Machine-learning estimates for real and hypothetical materials (not calculations)

crystal	space group	functional	optical reflectivity at photon energies below Eg
Sr13GeSe8S6	#66	ML-DFT-HSE06	0.139
KAsS2	#15	ML-r²SCAN and r²SCAN+rVV10	0.127
CaFe2F12	#2	ML-r²SCAN+U+rVV10 and HSE06	0.0531
Mg2CdTe3	#2	ML-r²SCAN and PBEsol+U	0.175
Ba2CeNbO6	C2/m	ML-r²SCAN+U and HSE06	0.122
CaB2C2	#148	ML-DFT-r2SCAN	0.306
HfSnF6	#13	ML-r²SCAN and r²SCAN+rVV10	0.072
SnOTe	P21/c	ML-DFT-HSE06	0.230